Neural-network predictions for real and hypothetical materials (not calculations).

ML-PBEsol run on BaScGe [P4mm] finished: phonon-limited resistivity at 300 K = 116 μΩ cm
ML-HSE06+SOC run on junction between Ga0.5In0.5P and In0.75Al0.25As0.625P0.375 on In0.25Ga0.75As(001) (remark: this method failed a lab check) finished: hole barrier from the first layer into the second = -0.23 eV
ML-r2SCAN+rVV10 and HSE06 run on CsTa2VAg2O9 [R3] finished: static dielectric constant = 54.4
ML-r2SCAN run on PdHf7O16 [P-1, triclinic] finished: mean lattice thermal conductivity with one isotope of each element at 300 K by the Boltzmann equation in r2SCAN = 6.7 W/(m K)
ML-r2SCAN run on Li10BeAgH8F5 [R-3m, rhombohedral] finished: hole mass = 1.45 m_e
ML-r2SCAN+rVV10 with HSE06 band edges run on Co(0001)–LaInO3(010) (orthorhombic perovskite structure) interface finished: electron barrier = 1.77 eV
ML-r2SCAN with HSE06's shift run on glassy As33Si5Te45S17 (remark: a learned potential made the glass; this method failed a lab check) finished: estimated Tauc gap = 0.86 eV
ML-r2SCAN run on glassy Ga59S41 (remark: a learned potential made the glass) finished: static dielectric constant = 15.8
ML-r2SCAN+rVV10 with HSE06 band edges run on TlInS2(0001) [P63/mmc]/GaAs(111)B [F-43m] interface, fit 2 finished: valence offset (film less substrate) = -0.61 eV
ML-r2SCAN+rVV10 run on ErAlGe [P-6m2, hexagonal] finished: formation energy = -0.67 eV/atom
ML-r2SCAN with HSE06 band edges run on KCaNb2O6F [P-1], Li on Ca's site (remark: further charges may be stable) finished: transition level above valence band (0/-1) = 1.33 eV
ML-HSE06 run on BeS2 [Pa-3, cubic] finished: electronic permittivity = 6.90
ML-HSE06 run on SrCa3Mg2Ge2C4O18 [P31, trigonal] finished: estimated band gap = 6.06 eV
ML-r2SCAN+rVV10 run on Ti3C2Cl2–ML SnO interface finished: unrelaxed work of separation = 0.19 J/m²
ML-r2SCAN run on Ti4Mn2MgSn(210) slab [P-4m2, tetragonal] finished: surface energy = 1.66 J/m2
ML-r2SCAN run on GaInO3 [P21/c, monoclinic] finished: mean lattice thermal conductivity with one isotope of each element at 300 K by the Boltzmann equation in r2SCAN = 5.2 W/(m K)
ML-PBEsol run on K6Li3Mg2V3O14 [P-1, triclinic] finished: bulk modulus = 39.5 GPa
ML-r2SCAN run on copper containing dissolved selenium at 650 kelvin finished: free energy of segregation to grain boundaries = -0.81 eV
ML-r2SCAN+rVV10 run on Y6Ge2PSe3 [C2/m] finished: plasma frequency = 3.16 eV
ML-r2SCAN+rVV10 run on TaC(100) [Fm-3m]/SrBiO3(10-1) [P21/c] junction (remark: this method failed a lab check) finished: work of separation = 2.49 J/m²
ML-r2SCAN run on Hf6Mn25Ni [Imm2], (010) surface finished: surface energy = 2.02 J/m2
ML-r2SCAN run on MoTc2Ge [P42/mmc], (001) surface finished: work function = 4.39 eV
ML-r2SCAN run on Mn2SnGe [P-4m2, tetragonal] finished: bulk modulus = 59 GPa
ML-r2SCAN run on Al6Cu5Ag [Cmmm, orthorhombic] finished: plasma frequency = 6.23 eV